Estimated by a model fitted to DFT

We ran ML-estimated HSE06 on interstitial Cu next to interstitial O in monoclinic HfO2 (remark: shallow levels aren't counted) and found that its ε(0/-1) referenced to the valence band edge is 2.96 eV.

When Cr on the C site beside Cl replacing a C atom in 4H-SiC is calculated with ML-estimated HSE06 (remark: shallow levels aren't counted), the transition level above valence band (+2/+1) is 2.16 eV.

We ran estimated HSE06 on La on Al's site next to Ta on Al's site in α-Al2O3 (remark: shallow levels aren't counted) and found that its (+3/+2) level measured from the valence band maximum is 0.12 eV.